ML estimates for materials that may not exist (not simulated directly):

formula  symmetry  system  method  remark  result
TaGe2 contact to 3C-SiC(110)  -  -  ML-DFT-r2SCAN  -  interface energy 2.52 J/m²
HgPu(PO4)2  No. 12  Vac_P  ML-r²SCAN with HSE06 band edges  further charges may be stable  transition level above valence band (0/-1) 1.75 eV
body-centered cubic Ta  -  dilute Sb impurity  ML-DFT-r2SCAN  -  heat of solution from its element -0.46 eV
amorphous 45.7Ta2O5-44.8Bi2O3-9.5TiO2 (mol%)  -  -  ML-r²SCAN with HSE06's shift  a learned potential made the glass; this method failed a lab check  estimated Tauc gap 3.97 eV
NaBiTeS  No. 160  -  ML-r²SCAN+rVV10  -  mean electron mass 0.245 m_e
Ba2NdAgTi4O12  Amm2  -  ML-r²SCANh  without LO-TO splitting  top optical phonon 831 cm-1
Sn0.03125Si0.96875/Ge0.75Si0.25 heterostructure, pseudomorphic on Ge(001)  -  -  ML-HSE06 with spin–orbit coupling  this method failed a lab check  electron barrier from the first layer into the second 0.63 eV
HfW2O5  No. 63  -  ML-DFT-r2SCAN  -  hole mass 2.42 m_e
Ti2OSe2  No. 11  Se_Ti–Ti_Se double antisite, charge: 0  ML-r²SCAN+rVV10  -  energy to exchange two nearby atoms 6.07 eV
amorphous 58.4ZrO2-17.4La2O3-17.4SiO2-6.8Al2O3 (mol%)  -  -  ML-r²SCAN with HSE06's shift  a learned potential made the glass; this method failed a lab check  estimated Tauc gap 5.41 eV
amorphous 49.2ZnO-48.2TeO2-2.6Ga2O3 (mol%)  -  -  ML-DFT-r2SCAN  a learned potential made the glass  static dielectric constant 15.8
B1 LiF  -  -  ML-r²SCAN, quasi-harmonic to first order  -  mean linear thermal expansion at 300 K by r2SCAN 27.0 10⁻⁶/K